Machine-learning estimates, not calculations

cubic ScPd$_3$(100)/fcc Au(100) by ML-predicted r2SCAN+rVV10 -> work of separation 3.97 J/m²
hexagonal FeSn(20$\bar{2}$1)/hexagonal Pm(0001) by ML-predicted r2SCAN+rVV10 -> work of separation 2.47 J/m²
hexagonal Zr(0001)/orthorhombic Si$_2$N$_2$O(110) by ML-predicted r2SCAN+rVV10 (remark: this method failed a lab check: work of separation) -> work of separation 2.73 J/m²
rhombohedral HgIn(10$\bar{1}$4)/β-PbF$_2$(111) by ML-predicted r2SCAN+rVV10 (remark: this method failed a lab check: work of separation) -> work of separation 0.42 J/m²
P63/mmc MnAs(10-10) on Pnnm PtGe2(110) by ML-predicted r2SCAN+rVV10 -> work of separation 1.3 J/m²
Fd-3m LaMg2(100) on I4/mmm Ba3In2O6(001) by ML-predicted r2SCAN+rVV10 (remark: this method failed a lab check: work of separation) -> work of separation 1.64 J/m²
In(101) on Cu2O(111) (cuprite structure) by ML-predicted r2SCAN+rVV10 (remark: this method failed a lab check: a work of adhesion's change between two substrates) -> work of separation 1.32 J/m²
Fd-3m NdMg2(111) on P63/mmc SrIn2P2(0001) by ML-predicted r2SCAN+rVV10 (remark: this method failed a lab check: work of separation) -> work of separation 2.11 J/m²
Fddd TiGe2(111) on P21/c Ba2TiO4(001) by ML-predicted r2SCAN+rVV10 (remark: this method failed a lab check: work of separation) -> work of separation 0.84 J/m²
hexagonal BN(0001)/tetragonal FeGa$_3$(111) by ML-predicted r2SCAN+rVV10 -> work of separation 0.34 J/m²
hexagonal Ru(10$\bar{1}$0)/rhombohedral KYS$_2$(10$\bar{1}$4) by ML-predicted r2SCAN+rVV10 (remark: this method failed a lab check: work of separation) -> work of separation 2 J/m²
η′-Cu$_6$Sn$_5$(110)/orthorhombic Sr$_2$Sn(001) by ML-predicted r2SCAN+rVV10 (remark: this method failed a lab check: work of separation) -> work of separation 1.28 J/m²
Sn(100) coating on Cu$_2$O(111) by ML-predicted r2SCAN+rVV10 (remark: this method failed a lab check: a work of adhesion's change between two substrates) -> work of separation 1.26 J/m²
Fm-3m ZrN(100) on P213 PdGa(100) by ML-predicted r2SCAN+rVV10 -> work of separation 1.93 J/m²
cubic TlBr(110)/rhombohedral CuAlO$_2$(01$\bar{1}$2) by ML-predicted r2SCAN+rVV10 -> work of separation 0.52 J/m²
cubic LaZn(110)/tetragonal CdSnAs$_2$(110) by ML-predicted r2SCAN+rVV10 (remark: this method failed a lab check: work of separation) -> work of separation 1.81 J/m²
Pm-3m AuZn(100) on Fm-3m Rb2TeCl6(100) by ML-predicted r2SCAN+rVV10 (remark: this method failed a lab check: work of separation) -> work of separation 0.32 J/m²
Im-3m W(110) on R-3 Mo3Te4(10-11) by ML-predicted r2SCAN+rVV10 -> work of separation 2.13 J/m²
hexagonal YCu$_5$(11$\bar{2}$1)/cubic LaZn(111) by ML-predicted r2SCAN+rVV10 -> work of separation 2.53 J/m²
cubic ScPt$_3$(110)/fluorite-type PtIn$_2$(110) by ML-predicted r2SCAN+rVV10 -> work of separation 3.17 J/m²
hexagonal Nd(0001)/B2 VTc(111) by ML-predicted r2SCAN+rVV10 -> work of separation 3.54 J/m²
Pm-3n Nb3Au(100) on I-4 Cu2ZnSnS4(100) by ML-predicted r2SCAN+rVV10 (remark: this method failed a lab check: work of separation) -> work of separation 3.07 J/m²
rhombohedral RbLaSe$_2$(0001)/orthorhombic SrCaGe(100) by ML-predicted r2SCAN+rVV10 -> work of separation 0.53 J/m²
orthorhombic Cu$_2$SnTe$_3$(010)/hexagonal Pd$_2$Si(11$\bar{2}$1) by ML-predicted r2SCAN+rVV10 -> work of separation 1.1 J/m²
hexagonal La(0001)/orthorhombic FeAl$_6$(111) by ML-predicted r2SCAN+rVV10 -> work of separation 2.48 J/m²
cubic LaZn(111)/kagome CoSn(20$\bar{2}$1) by ML-predicted r2SCAN+rVV10 -> work of separation 2.46 J/m²
cubic Ba$_3$SnO(110)/L21 Co$_2$MnAl(110) by ML-predicted r2SCAN+rVV10 -> work of separation 1.25 J/m²
trigonal Tm$_2$O$_2$S(0001)/cubic Cs$_2$TeBr$_6$(111) by ML-predicted r2SCAN+rVV10 -> work of separation 0.33 J/m²
Fm-3m Cu(100) on P42/mnm MgF2(100) by ML-predicted r2SCAN+rVV10 (remark: this method failed a lab check: work of separation) -> work of separation 0.42 J/m²
cubic Pd$_{13}$Te$_3$(100)/fcc Cu(100) by ML-predicted r2SCAN+rVV10 -> work of separation 3.03 J/m²
Pnma Cr3C(011) on Fm-3m LaMg3(100) by ML-predicted r2SCAN+rVV10 -> work of separation 3.05 J/m²
cubic LaS(100)/cubic ScSe(100) by ML-predicted r2SCAN+rVV10 -> work of separation 0.66 J/m²